These calculated values have been blurred a little, so none is exact

formula & system & theory & migration barrier (in all three dimensions) [eV] \\
\hline
cadmium telluride & Ca hopping between interstitial positions, 2+ charge state & approximate HSE06 & 0.74 \\